ML estimates for real and hypothetical materials.

Compound  Functional  Remark  Result
interface of Ga0.6875In0.3125As with Ga0.5625In0.4375P on GaAs(001)  ML-HSE06 with spin–orbit coupling  this method failed a lab check  CBO (In0.4375Ga0.5625P relative to In0.3125Ga0.6875As) 0.50 eV
Si/Ge0.96875Sn0.03125 on Si0.75Ge0.25(110)  ML-HSE06 with spin–orbit coupling  this method failed a lab check  CBO (Ge0.96875Sn0.03125 relative to Si) 0.23 eV
interface of Al0.4375In0.5625As with Al0.625Ga0.375As0.375Sb0.625 on CdS0.4375Se0.5625(110)  ML-HSE06 with spin–orbit coupling  this method failed a lab check  CBO (Al0.625Ga0.375As0.375Sb0.625 relative to In0.5625Al0.4375As) 0.76 eV
interface of Ge0.125Si0.875 with Cd0.0625Mg0.9375S0.75Se0.25 on Si(001)  ML-HSE06 with spin–orbit coupling  this method failed a lab check  CBO (Cd0.0625Mg0.9375S0.75Se0.25 relative to Si0.875Ge0.125) 0.37 eV
interface of In0.3125Ga0.6875As0.125Sb0.875 with MgTe0.125Se0.875 on InAs(001)  ML-HSE06 with spin–orbit coupling  this method failed a lab check  CBO (MgSe0.875Te0.125 relative to In0.3125Ga0.6875As0.125Sb0.875) 0.60 eV
In0.0625Al0.125Ga0.8125As0.875Sb0.125/In0.5625Al0.4375As0.0625P0.9375 on GaAs(110)  ML-HSE06 with spin–orbit coupling  this method failed a lab check  CBO (In0.5625Al0.4375As0.0625P0.9375 relative to In0.0625Al0.125Ga0.8125As0.875Sb0.125) 0.08 eV
interface of Ge0.46875Si0.53125 with Ge0.96875Si0.03125 on Si0.25Ge0.75(001)  ML-HSE06 with spin–orbit coupling  this method failed a lab check  CBO (Si0.03125Ge0.96875 relative to Si0.53125Ge0.46875) 0.34 eV
Ge/In0.125Al0.125Ga0.75As on Ge0.9Sn0.1(001)  ML-HSE06 with spin–orbit coupling  this method failed a lab check  CBO (In0.125Al0.125Ga0.75As relative to Ge) 0.03 eV
interface of GaSb0.125P0.875 with AlP0.75As0.25 on GaAs(001)  ML-HSE06 with spin–orbit coupling  this method failed a lab check  CBO (AlAs0.25P0.75 relative to GaP0.875Sb0.125) -0.37 eV
interface of In0.3125Ga0.6875As0.875P0.125 with InP0.875As0.125 on InP(110)  ML-HSE06 with spin–orbit coupling  this method failed a lab check  CBO (InAs0.125P0.875 relative to In0.3125Ga0.6875As0.875P0.125) 0.26 eV
interface of InP0.75As0.25 with AlSb0.25As0.75 on AlSb(001)  ML-HSE06 with spin–orbit coupling  this method failed a lab check  CBO (AlAs0.75Sb0.25 relative to InAs0.25P0.75) 0.55 eV
In0.5625Ga0.4375As/Cd0.375Mg0.625S0.3125Se0.6875 on AlP(001)  ML-HSE06 with spin–orbit coupling  this method failed a lab check  CBO (Cd0.375Mg0.625S0.3125Se0.6875 relative to In0.5625Ga0.4375As) 0.21 eV